Calculated results with some random noise added

Task: estimate the approximate HSE result for Ca substituting for Hf complexed with C substituting for O (Ca_Hf–C_O) in monoclinic HfO2 (space group P21/c) (remark: the host may rearrange around C_O–Ca_Hf(+4)).
Answer: transition level above valence band (+4/+2) 2.53 eV